Values estimated by a neural network for possibly hypothetical materials (not first-principles results)

- rhombohedral RbAg₂CrCl₆ (space group R-3): ML-r2SCAN+rVV10 m_e* (∥ ab) 6.6 mₑ
- rhombohedral BeLaSbTe (space group R3m): ML-r2SCAN+rVV10 shifted to the HSE06 gap ideal solar conversion efficiency of a 0.5 micron thick PV cell without phonon-assisted absorption 12.8 %